The following values are all machine-learning estimates of the named functional's results, rather than calculations or measurements. Some random noise has been added.

For the interface between Mo(110) and MnP-type PtSi(111) containing C impurities at 1.1e15 cm⁻² (remark: this method has passed no lab check, and failed one on pairs that react), the relaxed separation work (lower of the values for leaving the impurity on the film or on the substrate) expected from ML-estimated r2SCAN+rVV10 is 1.2 J/m².
Next is Ta2O5(110) (B-type pentoxide structure) covered first with 4.1 atoms/nm² of Cl and then with Ir(001) (remark: not checked against measurements), where ML-estimated r2SCAN puts the work of separation (relaxed, with the impurity staying on whichever surface gives the lower energy) at 0.21 J/m².
Our ML-estimated r2SCAN+rVV10 estimate of the work of separation (relaxed separated slabs minus the joined interface, per unit area, with the impurity on its preferred side) for Mo(110) on ScPO4(100) (zircon structure) with 13.2 atoms of Cl per square nanometre where the two meet (remark: this method failed a lab check: a work of adhesion's change between two substrates) is 0.6 J/m2.
For TiSi-ended Mn5Si3-type Ti5Si3(0001) covered first with 9.1 Cl atoms per square nanometre and then with TiN(001) (remark: this method has passed no lab check, and failed one on pairs that react), ML-estimated r2SCAN+rVV10 gives the interfacial work of separation as about 1.31 J/m².
The relaxed separation work for a film of In(101) on zircon-type HfSiO4(101) with 10.3 atoms of B per square nanometre at the interface (remark: not checked against measurements), according to ML-estimated r2SCAN, is 0.9 J/m2.
Method: ML-estimated r2SCAN+rVV10; property: relaxed separation work (lower of the values for leaving the impurity on the film or on the substrate); structure: a layer of Mo(110) on a substrate of N-ended ε-Fe2N-type Ta2N(11-21) with 5.9 Cl atoms per square nanometre sandwiched between them (remark: this method has passed no lab check, and failed one on pairs that react); value: about 0.4 J/m².
In ML-estimated r2SCAN, the relaxed interfacial work of separation associated with a layer of TiN(001) on a substrate of MnP-type PtSi(011) with 3.4 H atoms per square nanometre sandwiched between them (remark: not checked against measurements) is 0.7 J/m2.
For the separation energy per unit area (after relaxation, impurity kept on the side that minimizes the energy) of the Pb(001)/caesium chloride-type RuSi(110) stack with a sheet density of 1.0e15 H atoms per cm² between the layers (remark: not checked against measurements), ML-estimated r2SCAN yields 0.2 J/m2.
Modelling Bi(0001) on MoSi2(101) (molybdenum disilicide structure) with S at 1/2 monolayer coverage between them (remark: this method has passed no lab check, and failed one on pairs that react) with ML-estimated r2SCAN+rVV10, one finds that the impurity-modified work of separation is 0.54 J/m².
